Surrogate-model predictions

β-Ga2O3 (C2/m), substitutional Na on the Ga site and Cl at an interstitial site on neighbouring sites by ML-predicted HSE06 → binding energy (positive if they attract) (between neutral defects) 3 eV
h-BN (P63/mmc), strontium atom occupying a boron site paired with titanium substituting for boron by ML-predicted HSE06 → pair binding energy at total charge +2 0.66 eV
wurtzite ZnO, one Lu atom in place of a host Zn atom and N at an interstitial site side by side by ML-predicted HSE06 → binding energy (positive if they attract) (between neutral defects) 1.84 eV
InGaZnO4 (P2/m), silver substituting for indium paired with substitutional tin on the gallium sublattice, an ordered alloy by ML-HSE06 → binding energy (positive if they attract) (Ag_In(-2) + Sn_Ga(+1) → Ag_In–Sn_Ga(-1)) 0.68 eV
α-Al2O3 (R-3c), Li_Al-N_i pair by ML-estimated HSE06 → binding energy (positive if they attract) (between neutral defects) 4.46 eV
germanium, one Li atom in an interstitial position immediately neighbouring a single I atom replacing Ge by ML-predicted HSE06 → binding energy (positive if they attract) (I_Ge(+1) + Li_i(+1) + 2 e⁻ → I_Ge–Li_i(0)) 0.49 eV
silicon, substitutional Re on the Si site as a nearest neighbour of the S_Si substitutional defect by ML-estimated HSE06 → binding energy (attraction positive) for Re_Si(+2) + S_Si(+1) → Re_Si–S_Si(+3) 0.98 eV
wurtzite GaN (P63mc), Re-on-Ga substitution with As on the Ga sublattice as its nearest neighbour by surrogate HSE06 → binding energy (positive if they attract) (As_Ga(0) + Re_Ga(-1) → As_Ga–Re_Ga(-1)) 0.68 eV
zircon-type HfSiO4, Te substituting for O immediately neighbouring a single Y atom replacing Hf by ML-HSE06 → binding energy associated with Te_O(0) + Y_Hf(-1) → Te_O–Y_Hf(-1) 0.16 eV
cubic In2O3, P atom occupying an In site paired with an extra, interstitial Cl atom by ML-HSE06 → pair binding energy for a Fermi level at the host's own trapped hole's level -0.14 eV
polar orthorhombic HfO2, vacancy of Hf next to interstitial Li by ML-predicted HSE06 → stabilization energy of the pair in v_Hf(-4) + Li_i(+1) → v_Hf–Li_i(-3) 3 eV
zinc-blende SiGe (F-43m), As occupying one Si site in the first coordination shell of an interstitial N atom, an ordered alloy by surrogate HSE06 → reaction energy gain for As_Si(+1) + N_i(0) → As_Si–N_i(+1) 0.14 eV
cubic Y2O3 (Ia-3), nearest-neighbor pair of titanium replacing an yttrium atom and nitrogen on the oxygen site by estimated HSE06 → binding energy for all-neutral constituents 2.32 eV
zinc-blende GaP, F-on-P substitution in the first coordination shell of interstitial P by estimated HSE06 → binding energy (Fermi level at the valence band's top) 0.4 eV
β-Si3N4, complex of substitutional Na on the Si site and one C atom in place of a host N atom at nearest-neighbour separation by ML-HSE06 → pair binding energy for a Fermi level at the conduction band's bottom -2.25 eV
Si2N2O (Cmc21), single Zn atom replacing Si as a nearest neighbour of Te on the N sublattice by ML-HSE06 → energy lowering upon pairing, Te_N(+1) + Zn_Si(-1) → Te_N–Zn_Si(0) 2.27 eV
zinc-blende InP (F-43m), C_P-Y_In pair by ML-predicted HSE06 → binding energy (positive if they attract) (C_P(-1) + Y_In(0) → C_P–Y_In(-1)) 0.08 eV
anatase TiO2 (I41/amd), Ge on Ti's site next to a vacancy of Ti by ML-estimated HSE06 → binding energy (positive if they attract) (Ge_Ti(0) + v_Ti(-4) → Ge_Ti–v_Ti(-4)) 0.2 eV
Cu2O (Pn-3m), complex of an extra, interstitial Li atom and an extra, interstitial N atom by ML-HSE06 → binding energy (attraction positive) for Li_i(+1) + N_i(0) → Li_i–N_i(+1) 0.51 eV
Hf0.5Zr0.5O2 in hafnia's polar orthorhombic form, with Hf and Zr in alternate (001) planes, single Ga atom replacing Hf as a nearest neighbour of a single O atom replacing Zr by ML-HSE06 → complex binding energy with E_F at the host's own trapped hole's level 0.22 eV
4H-SiC (P63mc, #186), complex of interstitial vanadium and Sn at the Si position by ML-predicted HSE → pairing energy for Sn_Si^{0} + vanadium_i^{-} ⇌ (Sn_Si-vanadium_i)^{-} (positive if bound) 0.22 eV
litharge-type SnO, Sn vacancy with C substituting for O as its nearest neighbour by ML-predicted HSE06 → binding energy (positive if they attract) (C_O(+4) + v_Sn(-2) → C_O–v_Sn(+2)) 3.64 eV
zinc-blende GaAs (F-43m), 1NN complex of a single Sn atom replacing Ga with an interstitial As atom by ML-HSE06 → binding energy for Sn_Ga(+1) + As_i(+1) → Sn_Ga–As_i(+2) -0.35 eV
α-quartz SiO2, extra F atom between lattice sites directly beside As at a site normally held by O by ML-predicted HSE06 → binding energy when E_F lies at mid-gap 1.85 eV